At the ML-DFT-r2SCAN level, GaF3 (space group Fd-3m) shows a CBM effective mass of 0.53 m_0. At the ML-r2SCAN+U level, orthorhombic Sr4MnTaO8 (space group Cmmm, orthorhombic) shows a CBM effective mass of 1.06 m_0. At the ML-DFT-r2SCAN level, rhombohedral Tm3AlO6 (space group R-3, rhombohedral) shows a CBM effective mass of 0.46 m_0. At the ML-r2SCAN+U level, monoclinic MnSnF4 (space group P21/c, monoclinic) shows a CBM effective mass of 0.90 m_0. According to ML-r2SCAN+rVV10, chalcopyrite MgSiSb2 has a CBM effective mass of 0.34 m_0. According to ML-DFT-r2SCAN, NaTiAgF6 (space group P321) has a CBM effective mass of 31 m_0. At the ML-r2SCAN+rVV10 level, triclinic C18H12I2Nb2O (space group P-1, triclinic) shows a CBM effective mass of 8.8 m_0. At the ML-r2SCAN+U level, CuNpBr6 (space group C2) shows a CBM effective mass of 6.5 m_0. At the ML-r2SCAN+rVV10 level, triclinic C16H20Mo6N6O22Zn (space group P-1, triclinic) shows a CBM effective mass of 8.3 m_0. According to ML-r2SCAN+rVV10, triclinic KCuAuBr6 (space group P1, triclinic) has a CBM effective mass of 6.4 m_0. According to ML-r2SCAN, without spin-orbit coupling, over all directions, monoclinic CdZnAl2SiTe3 (space group Pc, monoclinic) has a CBM effective mass of 0.38 m_0. At the ML-DFT-r2SCAN level, Tl2Zn(SAl4)2·6H2O (space group P21/c) shows a CBM effective mass of 1.12 m_0. According to ML-DFT-r2SCAN, orthorhombic Sr3Ca2Si2B6O18 (space group Imma, orthorhombic) has a CBM effective mass of 0.58 m_0. At the ML-r2SCAN+rVV10 level, Lu6WO12 (space group I-4m2) shows a CBM effective mass of 4.1 m_0. At the ML-DFT-r2SCAN level, monoclinic Ca2Bi2O5 (space group P21/c, monoclinic) shows a CBM effective mass of 0.66 m_0. According to ML-r2SCAN+U, monoclinic SrV4Zn3W4O24 (space group C2, monoclinic) has a CBM effective mass of 8.7 m_0. At the ML-DFT-r2SCAN level, GaBiPb5SeO14 (space group P-31c) shows a CBM effective mass of 0.65 m_0. According to ML-r2SCAN+U+rVV10, orthorhombic Tl6FeCl8 (space group Immm, orthorhombic) has a CBM effective mass of 2.63 m_0. At the ML-r2SCAN+rVV10 level, C8H14V4O4Se2Zn (space group C2/c) shows a CBM effective mass of 14.1 m_0. According to ML-DFT-r2SCAN, monoclinic Na2LiAg3F6 (space group C2/m, monoclinic) has a CBM effective mass of 0.63 m_0. At the ML-DFT-r2SCAN level, tetragonal NaNiVO4 (space group P4122, tetragonal) shows a CBM effective mass of 9.2 m_0. According to ML-DFT-r2SCAN, triclinic Tl2MoO4(SeO3)2 (space group P-1, triclinic) has a CBM effective mass of 4.2 m_0. According to ML-DFT-r2SCAN, orthorhombic Na2TiO3(SeO3) (space group Pnnm, orthorhombic) has a CBM effective mass of 1.73 m_0. According to ML-r2SCAN+rVV10, tetragonal CsAgMoS4 (space group I-4, tetragonal) has a CBM effective mass of 1.91 m_0. At the ML-DFT-r2SCAN level, tetragonal Hf2In2IrBi (space group I-42d, tetragonal) shows a CBM effective mass of 0.34 m_0. According to ML-DFT-r2SCAN, Sr2InTaO6 (space group I4/m) has a CBM effective mass of 0.85 m_0. According to ML-r2SCAN+rVV10, tetragonal CsRbTl3Br5 (space group P-421m, tetragonal) has a CBM effective mass of 0.57 m_0. At the ML-r2SCAN+U+rVV10 level, monoclinic CsRbMnBr4 (space group P21/m, monoclinic) shows a CBM effective mass of 0.42 m_0. At the ML-DFT-r2SCAN level, orthorhombic Na2MgGeO4 (space group Pmn21, orthorhombic) shows a CBM effective mass of 0.41 m_0. At the ML-r2SCAN+rVV10 level, cubic TlAg3ZrTe4 (space group P-43m, cubic) shows a CBM effective mass of 0.91 m_0. According to ML-DFT-r2SCAN, orthorhombic BaInF5 (space group P212121, orthorhombic) has a CBM effective mass of 0.61 m_0. At the ML-DFT-r2SCAN level, trigonal Y2S2Se (space group P3, trigonal) shows a CBM effective mass of 0.83 m_0.